We used a machine-learned model to estimate what the named method would give for every value below; these are not calculations or measurements. Some random noise has been added.

Our surrogate r²SCAN estimate of the best-site segregation energy for S at an interstitial site placed at the Mo3Ge-on-SiGe(110) interface (remark: an idealized interface) is -2.3 eV.
The segregation energy per atom (most stable interface position minus a position inside the semiconductor) for an interstitial Cu atom in the interfacial region of ScNi/Si(100) (remark: an idealized interface), according to surrogate r²SCAN, is -2.4 eV.
Question: For one Sc atom in an interstitial position sitting between the SiO2 film and the SiGe3(001) surface (remark: an idealized interface; a learned potential made the glass), what is the interface segregation energy in surrogate r²SCAN? Answer: -3.8 eV.
Within the surrogate r²SCAN approximation, the dopant segregation energy (best interface site relative to the semiconductor interior, negative if the interface is preferred) for Al occupying one Si site sitting between the ScB12 film and the Si(100) surface (remark: an idealized interface) takes the value -1.07 eV.
The short answer is that the surrogate r²SCAN bulk-to-interface segregation energy for the Au interstitial at the junction of Ni2Ge and Si(110) (remark: an idealized interface) is -2.2 eV.
In this work, the segregation energy (minimum dopant energy over interface sites minus its energy within the semiconductor) for the Ru interstitial at an interface site in the PdGa5/Si(100) stack (remark: an idealized interface) at the surrogate r²SCAN level is -1.5 eV.
According to surrogate r²SCAN, the dopant segregation energy (positive if the dopant prefers the semiconductor interior to every interface site) for the Sc interstitial at the interface between Mo8P5 and Si(111) (remark: an idealized interface) equals about -3.6 eV.
